Neural-network predictions for known or invented materials.

crystal, space group, functional, electron density of states mass [m_e]
Ge2HfF8, "C2/m, no. 12", ML-r2SCAN+rVV10, 3
Sr2AgF7, "P2_1/c, no. 14", ML-r2SCAN meta-GGA, 16
Sn3BN5, "P2/m, no. 10", ML-r2SCAN meta-GGA, 0.23
Al3OF7, "Cc, no. 9", ML-r2SCAN+U, 0.6
CdMn3(CO3)4, "R32, no. 155", ML-r2SCAN+U, 0.7
Cd2P2Se6, "C2/m, no. 12", ML-r2SCAN+rVV10, 0.26
CsKPdH2, "I4mm, no. 107", ML-r2SCAN meta-GGA, 1.2
Si7H6S2O8, "P6_3/m, no. 176", ML-r2SCAN+rVV10, 3
BaHgSbH, "P3m1, no. 156", ML-r2SCAN+rVV10, 0.23
Ca2FeO3, "Cm, no. 8", ML-r2SCAN+U, 2.1
OsSbS, "P2_1/c, no. 14", ML-r2SCAN meta-GGA, 3
AuBiO2, "P4cc, no. 103", ML-r2SCAN+rVV10, 0.5
CaCr2N3(PO4)6, "P1, no. 1", ML-r2SCAN+U, 14
SrAlGeH, "P3m1, no. 156", ML-r2SCAN meta-GGA, 1.2
C18H48Ge4Au, R3, ML-r2SCAN+rVV10, 2.0
SrCa3Mg4P4H4, "Fmm2, no. 42", ML-r2SCAN meta-GGA, 1.0